Within ML-DFT-PBEsol, the (001) surface of La2AgZn2 (P4/mbm) is found to have an electron work function of 3.08 eV.

Within ML-DFT (LDA), the (112) surface of Zr2Ge (I4/mcm, tetragonal) is found to have an electron work function of 3.70 eV.

The (11-20) surface of InSc2 (P63/mmc, hexagonal) was studied in ML-DFT-PBEsol, where its electron work function equals 3.84 eV.

Within ML-DFT-r2SCAN, the (110) surface of Nb3ScC4 (Pm-3m, cubic) is found to have an electron work function of 3.50 eV.